Surrogate-model predictions

Within ML-estimated r2SCAN+rVV10, a γ-Ni(100)/cubic Cu3Au(100) junction is found to have an interfacial work of separation of 4 J/m^2.

Within ML-estimated r2SCAN+rVV10, a hexagonal GaN(10-10)/B1 KF(100) junction is found to have an interfacial work of separation of 0.6 J/m^2.

a γ-Ni(100)/orthorhombic PdF4(010) junction was studied in ML-estimated r2SCAN+rVV10 (remark: this method failed a lab check: work of separation), where its interfacial work of separation equals 3.8 J/m^2.

Within ML-estimated r2SCAN+rVV10, F-43m NiMnSb(110) on P63/mmc NbSe2(0001) is found to have an interfacial work of separation of 1.1 J/m^2.

Within ML-estimated r2SCAN+rVV10, a rhombohedral MoS2(0001)/orthorhombic Sr2Ta2O7(010) junction is found to have an interfacial work of separation of 0.4 J/m^2.

Within ML-estimated r2SCAN+rVV10, a hexagonal AlB2(10-11)/rhombohedral GeTe(11-20) junction (remark: this method failed a lab check: work of separation) is found to have an interfacial work of separation of 0.9 J/m^2.

a tetragonal Hf2Ge(101)/hexagonal WSe2(0001) junction was studied in ML-estimated r2SCAN+rVV10 (remark: this method failed a lab check: work of separation), where its interfacial work of separation equals 0.7 J/m^2.

Within ML-estimated r2SCAN+rVV10, an orthorhombic TiGe2(001)/trigonal Mg3Sb2(10-11) junction (remark: this method failed a lab check: work of separation) is found to have an interfacial work of separation of 1.1 J/m^2.

Cmcm CrB(010) on I-4 Ni3P(110) was studied in ML-estimated r2SCAN+rVV10, where its interfacial work of separation equals 3.8 J/m^2.

Within ML-estimated r2SCAN+rVV10, an orthorhombic RuB2(100)/tetragonal Ta2Ni(101) junction is found to have an interfacial work of separation of 4.9 J/m^2.

a tetragonal NbPd3(001)/B2 NdCd(110) junction was studied in ML-estimated r2SCAN+rVV10, where its interfacial work of separation equals 3.1 J/m^2.

a B1 ThSe(100)/t-HfO2(001) junction was studied in ML-estimated r2SCAN+rVV10 (remark: this method failed a lab check: work of separation), where its interfacial work of separation equals 1 J/m^2.